Estimates for ideal, clean interfaces

ML-estimated r2SCAN+rVV10 predicts that ThNi₂(101̄0) [P6/mmm] on a SiGe(110) [F4̄3m] substrate (remark: this method failed a lab check: work of separation) has a work of separation of 4.32 J/m².
ML-estimated r2SCAN+rVV10 predicts that Cu(001) on TiSi2(010) (C49 structure) (remark: this method has passed no lab check, and failed one on pairs that react) has a work of separation of 3.14 J/m².
ML-estimated r2SCAN+rVV10 predicts that Ta₂N(112̄1̄) [P3̄1m] on a HgIn(011̄2) [R3̄m] substrate has a work of separation of 2.23 J/m².
ML-estimated r2SCAN+rVV10 gives the interface between Hf(0001) and 4H-structured SiC(112̄0) (remark: this method failed its lab check) a work of separation of 4.31 J/m².
ML-estimated r2SCAN+rVV10 predicts that CaAgAs(101̄0) [P6̄2m] on a CuGaO₂(011̄2) [R3̄m] substrate has a work of separation of 1.01 J/m².
ML-estimated r2SCAN+rVV10 predicts that the interface between TiAl(101) and C-terminated Ti₃AlC(001) (remark: this method has passed no lab check, and failed one on pairs that react) has a work of separation of 3.39 J/m².
ML-estimated r2SCAN+rVV10 predicts that Lu(0001) [P6₃/mmc] on a Cu₂SnTe₃(010) [Imm2] substrate has a work of separation of 2.22 J/m².
ML-estimated r2SCAN+rVV10 predicts that ZnGa₂S₄(100) [I4̄] on a Ca₄As₂O(001) [I4/mmm] substrate has a work of separation of 0.44 J/m².
ML-estimated r2SCAN+rVV10 gives NbB(010) [Cmcm] on a KF(100) [Fm3̄m] substrate (remark: this method failed a lab check: work of separation) a work of separation of 0.35 J/m².
ML-estimated r2SCAN+rVV10 gives PdTe(101̄1) [P6₃/mmc] on a Ga(001) [Cmce] substrate a work of separation of 1.46 J/m².
ML-estimated r2SCAN+rVV10 gives PtTe₂(0001) [P3̄m1] on a PdGe(011) [Pnma] substrate a work of separation of 0.87 J/m².
ML-estimated r2SCAN+rVV10 gives DyCl₃(001) [Cmcm] on a SrZrO₃(100) [Pm3̄m] substrate a work of separation of 0.45 J/m².
ML-estimated r2SCAN+rVV10 gives the interface between CuPd(110) and Si-terminated RuSi(111) (remark: this method has passed no lab check, and failed one on pairs that react) a work of separation of 3.69 J/m².
ML-estimated r2SCAN+rVV10 gives P21212 Pd7Se4(010) on P-4m2 InGaAs2(100) [zincblende (110)] (remark: this method failed a lab check: work of separation) a work of separation of 1.5 J/m².
ML-estimated r2SCAN+rVV10 gives UO₃(110) [Pm3̄m] on a CdS(110) [F4̄3m] substrate a work of separation of 0.96 J/m².
ML-estimated r2SCAN+rVV10 predicts that Ti₅Te₄(100) [I4/m] on a NbN(100) [Fm3̄m] substrate has a work of separation of 0.64 J/m².
ML-estimated r2SCAN+rVV10 predicts that P63/mmc ZrNi3(0001) on Pa-3 PdSb2(111) has a work of separation of 3.02 J/m².
ML-estimated r2SCAN+rVV10 gives PtCoO₂(112̄0) [R3̄m] on a NiTe₂(0001) [P3̄m1] substrate a work of separation of 1.32 J/m².
ML-estimated r2SCAN+rVV10 gives P42/mnm MoO2(100) on P63mc CdS(0001)A (remark: this method failed a lab check: work of separation) a work of separation of 0.81 J/m².
ML-estimated r2SCAN+rVV10 predicts that TaGe₂(101̄0) [P6₂22] on a Ca₃SnO(110) [Pm3̄m] substrate (remark: this method failed a lab check: work of separation) has a work of separation of 2.1 J/m².
ML-estimated r2SCAN+rVV10 gives ZrTe(101̄0) [P6̄m2] on a CoSi₂(110) [Fm3̄m] substrate a work of separation of 1.07 J/m².
ML-estimated r2SCAN+rVV10 predicts that ScTaO₄(010) [P2/c] on a Sr₂Ge(100) [Pnma] substrate has a work of separation of 1.08 J/m².
ML-estimated r2SCAN+rVV10 gives Ti₂GaC(0001) [P6₃/mmc] on a PdSb₂(111) [Pa3̄] substrate a work of separation of 3.45 J/m².
ML-estimated r2SCAN+rVV10 predicts that Ca₂Ga₂O₅(010) [Ima2] on a NaF(100) [Fm3̄m] substrate has a work of separation of 0.52 J/m².
ML-estimated r2SCAN+rVV10 predicts that Ge₃N₄(101̄0) [P31c] on a MgAl₂O₄(110) [Fd3̄m] substrate has a work of separation of 2.41 J/m².
ML-estimated r2SCAN+rVV10 gives AuZn(100) [Pm3̄m] on a KTaO₃(100) [Pm3̄m] substrate (remark: this method failed a lab check: work of separation) a work of separation of 0.54 J/m².
ML-estimated r2SCAN+rVV10 gives RbIO₃(112̄0) [R3m] on a GaN(110) [F4̄3m] substrate a work of separation of 1.03 J/m².
ML-estimated r2SCAN+rVV10 gives AuZn(110) [Pm3̄m] on an Ag(110) [Fm3̄m] substrate a work of separation of 2.08 J/m².
ML-estimated r2SCAN+rVV10 predicts that LuRh₂(110) [Fd3̄m] on a Ge₂ON₂(110) [Cmc2₁] substrate (remark: this method failed a lab check: work of separation) has a work of separation of 2.82 J/m².
ML-estimated r2SCAN+rVV10 gives HfC(100) [Fm3̄m] on a C(100) [Fd3̄m] substrate (remark: this method failed a lab check: work of separation) a work of separation of 2.01 J/m².
ML-estimated r2SCAN+rVV10 gives PdSi(111) [Pnma] on a CdSiAs₂(110) [I4̄2d] substrate (remark: this method failed a lab check: work of separation) a work of separation of 1.49 J/m².
ML-estimated r2SCAN+rVV10 predicts that Pm-3m HfRu(111) on Im-3m Mo(110) has a work of separation of 4.83 J/m².